Predictions of a model fitted to DFT for real and hypothetical materials (not first-principles results)

Task: estimate the ML model of a dielectric-dependent hybrid + spin-orbit coupling result for the PbHfₓSn₁₋ₓO₃ (x = 0.75)/KTaₓNb₁₋ₓO₃ (x = 0.5) heterojunction, coherently strained to (001)-oriented BaTiO₃ (remark: this method failed a lab check).
Answer: VBM of PbHf₀.₇₅Sn₀.₂₅O₃ relative to KTa₀.₅Nb₀.₅O₃ 0.75 eV

Q: What does ML-r2SCAN+rVV10 with HSE06 band edges give for Fd-3m C(111) on R-3m CdCN2(11-20)?
A: The VBM of C relative to CdCN₂ is 0.20 eV.

Q: What does ML-HSE06 give for Ag₄MgInV₃O₁₂ in R3c?
A: The high-frequency dielectric constant ε∞ is 4.11.

Task: estimate the ML-HSE06 + spin-orbit coupling result for the AlP/InₓGa₁₋ₓAs (x = 0.0625) heterojunction, coherently strained to (110)-oriented GaAs (remark: this method failed a lab check).
Answer: CBM of In₀.₀₆₂₅Ga₀.₉₃₇₅As relative to AlP 0.14 eV

Q: What does ML-r2SCAN give for the V₂C/InAlAs₂(001) interface?
A: The interfacial energy per unit area (γ_int) is 1.42 J/m².

Q: What does ML-r2SCAN give for CrInO₄Cl in C2/m?
A: The hole eff. mass is 3.4 m0.

Q: What does ML-HSE06 give for ordered MnSe₁.₅S₀.₅ in Pm?
A: The predicted electronic band gap is 0.00 eV.

Q: What does ML-r2SCAN+rVV10 with HSE06 band edges give for hexagonal Pd₂Ge(101̄0)/monoclinic In₆S₇(001) (remark: this method failed a lab check)?
A: The φBn is 0.22 eV.